Surrogate-model predictions

* m-HfO2, complex formed by an iodine-on-oxygen substitution and a tantalum-on-hafnium substitution (I_O–Ta_Hf): ML-predicted HSE06 (remark: shallow levels aren't counted) (4+/2+) level relative to the valence band maximum 0.89 eV
* 4H-SiC, complex formed by a nitrogen-on-carbon substitution and lithium at an interstitial site (N_C–Li_i): ML-HSE06 (remark: shallow levels aren't counted) (2+/0) level relative to the valence band maximum 2.28 eV